Crystal & Space group & System & Functional & Remark & Result \\
\hline
Cu(001) on SrO(001) (rock salt structure) & - & - & ML-r2SCAN+rVV10 with HSE06 band edges & - & φ$_{Bn}$ 2.20 eV \\
F in Al at 700 K & - & - & ML-r2SCAN & - & grain-boundary segregation free energy ΔG$_{seg}$ -0.74 eV \\
CoAl (110) bonded to NbSi$_2$ (0001) & - & - & ML-r2SCAN+rVV10 & this method failed a lab check & W$_{sep}$ 4.12 J/m^2 \\
double perovskite La$_2$NiTiO$_6$(0 1 0) surface & - & - & ML-r2SCAN & - & ionization potential 5.60 eV \\
Au1 Ba1 In1 & #64 & - & ML-r2SCAN+rVV10 & - & shear modulus of elasticity 16.3 GPa \\
W3Ni on amorphous SiO2 & - & - & ML-r2SCAN & a learned potential made the glass & unrelaxed W$_{sep}$ 1.46 J/m^2 \\
Er3 La1 S6(1 1 $\bar{1}$) surface & #11 & from the bulk band edges & ML-HSE06 & 4f levels left out & ionization potential 6.62 eV \\
Ba1 Ga1 O10 Pr1 Sr4 Tc1 & #146 & - & ML-HSE06 & - & electronic dielectric constant 3.97 \\
AcMgIO6 & P312 & (11-22) surface & an ML model of the study of adsorption in HSE06+D4 (starting from r2SCAN's structures) & - & energy of adsorption of OH from the D4-corrected HSE06 hybrid functional 0.75 eV \\
P63mc ZnO(0001)A on Fm-3m PbSe(111) & - & - & ML-r2SCAN+rVV10 & this method failed a lab check & W$_{sep}$ 1.18 J/m^2 \\
Hf5Si3 on GaSb(001) & - & - & ML-r2SCAN & - & interface energy 0.70 J/m^2 \\
Y2SeS2 & Immm & (112) surface, from the bulk band edges & ML-HSE06 & - & ionization potential 6.05 eV \\
Au4 Cu2 Ge4 Si2 Ti3 Y3(0001) surface & #156 & - & ML-r2SCAN & - & E$_{vac}$ − E$_F$ 4.31 eV \\
HfSiO$_4$–Ag$_3$Hf interface & - & - & ML-r2SCAN & a learned potential made the glass; this method failed a lab check & WF_eff 4.03 eV \\
O4 Sn1 Ti1 & #18 & T = 300 K & ML-r2SCAN & - & monoisotopic lattice thermal conductivity 7.5 W/m-K \\
GaSb$_{0.3125}$P$_{0.6875}$/Ga$_{0.9375}$Al$_{0.0625}$As on a (001) Ge substrate & - & - & ML-HSE06 + SOC & this method failed a lab check & valence band offset E$_v$(GaP$_{0.6875}$Sb$_{0.3125}$) − E$_v$(Al$_{0.0625}$Ga$_{0.9375}$As) 0.20 eV \\
Cs1 Ga1 S2 & #140 & - & ML-r2SCAN & - & clamped-ion permittivity ε$_∞$ computed with the r2SCAN functional 4.01 \\
B3 Ba3 Ga5 P10(1 0 $\bar{1}$) surface & #2 & - & ML-r2SCAN+rVV10 & - & ionization potential 4.28 eV \\
Cs1 Nd1 O8 S2 & #14 & - & ML-r2SCAN & - & formation energy from the elements -2.28 eV per atom \\
Ca3Mg2Ti3CdTe12 & Cc & - & ML-r2SCAN+rVV10 & - & shear modulus of elasticity 13.9 GPa \\
MnF4 & I41md & (110) surface, from the bulk band edges & ML-HSE06 & - & ionization potential 11.54 eV \\
Mo1 Se6 Ta2 & #194 & - & ML-r2SCAN+rVV10 & - & formation energy from the elements -0.85 eV per atom \\
Al2 As4 H2 In2 O18 Rb2 & #2 & - & ML-DD-RSH-CAM with spin-orbit coupling & - & estimated electronic band gap 7.66 eV \\
Cr4 Sc2 Si5 & #72 & one chromium and one scandium atom with their lattice sites swapped, charge: 0 & ML-r2SCAN & - & formation energy of a close antisite pair 1.50 eV \\